A fitted model's guesses for known or invented materials

ML-r2SCAN+rVV10 predicts that Fdd2 Sr3As4(010) on Fm-3m BaO(100) (remark: this method failed a lab check) has a work of separation of 0.53 J/m².
ML-r2SCAN gives ZrTi2Al4 in No. 139 a formation energy of -0.48 eV/atom.
ML-r2SCAN+rVV10 gives KNb2Cl11 in No. 2 (remark: without LO-TO splitting) a highest zone-center phonon of 406 cm-1.
ML-r2SCAN gives Ta28Mo37B24Ga11 glass (remark: a learned potential made the glass) a formation energy of -0.08 eV/atom.
ML-r2SCAN predicts that ordered HfAl0.5Ga0.5VPd5 in No. 189 has a plasma frequency of 2.26 eV.
ML-r2SCAN predicts that a neutral O vacancy in Ba2PtHfO6 in Cc (O-rich) has a formation energy of 3.07 eV.
ML-r2SCAN gives YbRu2Ge2 in No. 139 (remark: without LO-TO splitting) a highest zone-center phonon of 279 cm-1.
ML-r2SCAN gives KYP4O12 in C2/c (at 300 K) an isotopically pure lattice thermal conductivity of 1.24 W/(m K).
ML-r2SCAN+rVV10 predicts that ordered CrAs3Se1.5S4.5 in No. 156 (temperature: 300) has a mean lattice thermal conductivity with one isotope of each element at 300 K by the Boltzmann equation in r2SCAN of 3.01 W/(m K).
an ML model of the study of a defect (r2SCAN, against HSE06's band edges, with one trapped carrier's self-interaction removed) predicts that a N dopant on an As site (NAs) in Ca4Mg4BeAs6 in No. 43 (remark: further charges may be stable) has a defect's formation energy in mid-gap, under the growth that favours it of 1.67 eV.
ML-r2SCAN gives Co68B24Mo8 glass (remark: a learned potential made the glass; the modulus is about 15% above a fully relaxed glass's) a Young's modulus of 194 GPa.
ML-r2SCAN gives CaCO3 in No. 4 (remark: without LO-TO splitting) a highest zone-center phonon of 1550 cm-1.